# A fitted model's guesses for known or invented materials (not first-principles results)

When monolayer PdSe2 on NbSe2 is calculated with ML-r²SCAN+rVV10, the unrelaxed work of adhesion is 0.30 J/m².

When N on S's site in Lu2TeS2 (R-3m) is calculated with ML-HSE06 (remark: further charges may be stable), the trap level Et − Ev (0/−1) is 0.10 eV.

When Hg0.5Mg0.5S/AlP on ZnSe(001) is calculated with ML-HSE06 + SOC (remark: this method failed a lab check), the barrier height for holes going from Hg0.5Mg0.5S to AlP is -0.58 eV.

When Ge26Se31Si37Te6 glass is calculated with ML-r²SCAN+rVV10 (remark: a learned potential made the glass), the formation energy is -0.05 eV atom⁻¹.